Machine-learning estimates, not calculations

[ML-predicted DFT-HSE06] HfZrO₄ (hafnium zirconium oxide) (Pc), complex of a substitutional titanium impurity at the hafnium site and interstitial nitrogen (Ti_Hf–Nᵢ), alloy with ordered site occupancy: binding energy (neutral defects, positive means attraction) = 0.36 eV
[surrogate DFT-HSE06] zinc-blende AsGa, complex of a substitutional carbon impurity at the arsenic site and a substitutional strontium impurity at the gallium site (C_As–Sr_Ga): binding energy (C_As (q = -1) + Sr_Ga (q = -1) -> (C_As–Sr_Ga) (q = -2), positive means attraction) = 0.03 eV
[ML-estimated DFT-HSE06] diamond cubic Si (Fd3̄m), complex of a substitutional platinum atom and interstitial cobalt (Pt_Si–Coᵢ): binding energy (neutral defects, positive means attraction) = 1.24 eV
[ML-DFT-HSE06] zinc-blende InP (F4̄3m), complex of a substitutional tin impurity at the indium site and a substitutional yttrium impurity at the indium site (Sn_In–Y_In): binding energy (neutral defects, positive means attraction) = 0 eV
[ML-predicted DFT-HSE06] monoclinic HfO2 (P21/c), La on Hf's site next to interstitial F: binding energy (neutral defects, positive means attraction) = 1.79 eV
[surrogate DFT-HSE06] corundum (Al₂O₃), complex of a substitutional lanthanum impurity at the aluminum site and interstitial copper (La_Al–Cuᵢ): binding energy (La_Al (q = 0) + Cuᵢ (q = +2) -> (La_Al–Cuᵢ) (q = +2), positive means attraction) = 0.35 eV
[ML-DFT-HSE06] wurtzite OZn, complex of interstitial hydrogen and interstitial lithium (Hᵢ–Liᵢ): binding energy (Hᵢ (q = +1) + Liᵢ (q = +1) -> (Hᵢ–Liᵢ) (q = +2), positive means attraction) = -0.34 eV
[surrogate DFT-HSE06] HfO₄Si (I4₁/amd), complex of a substitutional aluminum impurity at the silicon site and interstitial sodium (Al_Si–Naᵢ): binding energy (E_F at the CBM, positive means attraction) = -0.31 eV
[ML-DFT-HSE06] BN (F4̄3m), complex of a substitutional magnesium impurity at the boron site and a substitutional zirconium impurity at the boron site (Mg_B–Zr_B): binding energy (E_F at the VBM, positive means attraction) = 0.64 eV
[ML-predicted DFT-HSE06] cuprite (Cu₂O), complex of a substitutional tantalum impurity at the copper site and interstitial lithium (Ta_Cu–Liᵢ): binding energy (Ta_Cu (q = +1) + Liᵢ (q = +1) -> (Ta_Cu–Liᵢ) (q = +2), positive means attraction) = -0.24 eV
[ML-estimated DFT-HSE06] α-GaN, complex of a substitutional molybdenum impurity at the gallium site and a gallium monovacancy (Mo_Ga–V_Ga): binding energy (E_F at the VBM, positive means attraction) = 0.05 eV
[ML-predicted DFT-HSE06] beta-Ga₂O₃ (C2/m), complex of a substitutional niobium impurity at the gallium site and interstitial fluorine (Nb_Ga–Fᵢ): binding energy (Nb_Ga (q = +1) + Fᵢ (q = -1) -> (Nb_Ga–Fᵢ) (q = 0), positive means attraction) = 0.83 eV
[surrogate DFT-HSE06] cubic O₃Y₂, complex of a substitutional aluminum impurity at the yttrium site and a substitutional molybdenum impurity at the yttrium site (Al_Y–Mo_Y): binding energy (Al_Y (q = 0) + Mo_Y (q = +1) -> (Al_Y–Mo_Y) (q = +1), positive means attraction) = 0.39 eV
[estimated DFT-HSE06] monoclinic ZrO2 (P21/c), Be on Zr's site next to Mg on Zr's site: binding energy (E_F at the CBM, positive means attraction) = -0.42 eV
[estimated DFT-HSE06] 4H-SiC (P63mc), Sn on C's site next to interstitial Cl: binding energy (neutral defects, positive means attraction) = 0.37 eV
[ML-predicted DFT-HSE06] α-quartz SiO2 (P3221), Br on O's site next to interstitial F: binding energy (E_F at the VBM, positive means attraction) = -0.07 eV
[ML-predicted DFT-HSE06] c-In₂O₃, complex of a substitutional silicon impurity at the indium site and interstitial manganese (Si_In–Mnᵢ): binding energy (Si_In (q = +1) + Mnᵢ (q = +2) -> (Si_In–Mnᵢ) (q = +3), positive means attraction) = 0.2 eV
[ML-estimated DFT-HSE06] zinc-blende GeSi, complex of a substitutional bismuth impurity at the silicon site and a silicon interstitial (Bi_Si–Siᵢ), alloy with ordered site occupancy: binding energy (Bi_Si (q = +1) + Siᵢ (q = +2) -> (Bi_Si–Siᵢ) (q = +3), positive means attraction) = -0.51 eV
[ML-predicted DFT-HSE06] 2H-AlN, complex of a substitutional phosphorus impurity at the nitrogen site and a substitutional silicon impurity at the aluminum site (P_N–Si_Al): binding energy (P_N (q = +1) + Si_Al (q = +1) -> (P_N–Si_Al) (q = +2), positive means attraction) = -0.33 eV